Neural-network predictions (not simulated directly)

With ML-r2SCAN, we obtain for the (110) surface plane of Hf₂Ti₂N₃ (#12) a surface energy σ of 2.28 J/m^2.
Calculations on a substitutional Li impurity at the Zn site (LiZn) in MgZnSn₂As₄ (#82) with ML-DD-RSH-CAM (remark: further charges may be stable) yield an ε(0/-1) − Ev of 0.00 eV.
With ML-r2SCAN+rVV10, we obtain for P6/mmm YCu5(11-21) on Fm-3m Rb2Te(110) (remark: this method failed a lab check) a work of separation per unit area of 0.86 J/m^2.
With ML-r2SCAN+rVV10, we obtain for Fm-3m Co2MnGa(100) on R-3m NaInS2(10-14) (remark: this method failed a lab check) a work of separation per unit area of 1.92 J/m^2.